| Formula | Symmetry | Method | Index of refraction along c at a wavelength of 589 nm |
|---|---|---|---|
| In4KCs8Fr3As8 | #14 | ML-r2SCAN+rVV10 shifted to the HSE06 gap | 3.27 |
| BaGaF5 | P212121 | ML-r2SCAN+U shifted to the HSE06 gap | 1.51 |
| NaSeO4 | #148 | ML-r2SCAN shifted to the HSE06 gap | 1.62 |
| lithium hexafluoroantimonate(V) | #148 | ML-r2SCAN shifted to the HSE06 gap | 1.43 |
| Sr3NaSb2H | #71 | ML-r2SCAN+rVV10 shifted to the HSE06 gap | 3.29 |
| Nd3O7P | #12 | ML-r2SCAN shifted to the HSE06 gap | 1.87 |
| MnCoF6 | #148 | ML-r2SCAN+U shifted to the HSE06 gap | 1.89 |
| HfScAgS4 | #74 | ML-r2SCAN shifted to the HSE06 gap | 3.01 |
| SnBa2S4 | #62 | ML-r2SCAN+rVV10 shifted to the HSE06 gap | 2.32 |
| TcO5Se | #2 | ML-r2SCAN shifted to the HSE06 gap | 2.96 |
| LiRbO | #64 | ML-r2SCAN shifted to the HSE06 gap | 1.76 |
| Y2Te3 | P42/nmc | ML-r2SCAN shifted to the HSE06 gap | 3.49 |
| K2Ni3Te4 | Fmmm | ML-r2SCAN+rVV10 shifted to the HSE06 gap | 3.71 |
| RhNiAgF6 | #149 | ML-r2SCAN+U shifted to the HSE06 gap | 1.72 |
| gadolinium oxide fluoride | #129 | ML-r2SCAN shifted to the HSE06 gap | 1.80 |
| Zn2AgLaF8 | #119 | ML-r2SCAN shifted to the HSE06 gap | 1.53 |
| caesium hexafluoroiridate(IV) | #139 | ML-r2SCAN shifted to the HSE06 gap | 1.57 |
| cesium trichlorostannate | #14 | ML-r2SCAN+rVV10 shifted to the HSE06 gap | 1.98 |
| C21H18Si | #2 | ML-r2SCAN shifted to the HSE06 gap | 1.83 |
| TlCaLaCl6 | P-31c | ML-r2SCAN shifted to the HSE06 gap + spin-orbit coupling | 1.72 |
| Bi2CBrF | #156 | ML-r2SCAN+rVV10 shifted to the HSE06 gap | 2.87 |
| ZnCdMg2Te4 | #8 | ML-r2SCAN+rVV10 shifted to the HSE06 gap | 2.72 |
| ZrPHCO7 | P2/m | ML-r2SCAN+rVV10 shifted to the HSE06 gap | 1.69 |
| Sr2SiS4 | #62 | ML-r2SCAN+rVV10 shifted to the HSE06 gap | 2.09 |